Machine-learning estimates, not calculations

With estimated HSE06, we obtain for the 1NN complex of Re substituting for C with the Be-on-Si substitution in 4H-SiC a binding energy (positive if they attract) (Be_Si(-1) + Re_C(+2) → Be_Si–Re_C(+1)) of 4.17 eV.
With surrogate HSE06, we obtain for the Ni_Hf-V_O pair in baddeleyite-type HfO2 a defect-pair binding energy for Ni_Hf(-2) + v_O(+1) → Ni_Hf–v_O(-1) of 1.44 eV.
With surrogate HSE06, we obtain for F at a site normally held by O directly beside Li at a site normally held by Al in α-Al2O3 a stabilization energy of the pair in F_O(+1) + Li_Al(0) → F_O–Li_Al(+1) of 0.86 eV.
Calculations on Ag on Si's site next to interstitial H in alpha-quartz SiO2 (P3221) with estimated HSE06 (remark: shallow levels aren't counted) yield a 0/-1 charge-state transition energy above the VBM of 2.16 eV.